ML-DFT-r2SCAN predicts that RbCs$_2$LaF$_6$ (C2/m, monoclinic) has a heat of formation of -3.54 eV/atom. ML-r2SCAN+rVV10 gives TlCdCl$_2$F (P2$_1$/m, monoclinic) a heat of formation of -1.64 eV/atom.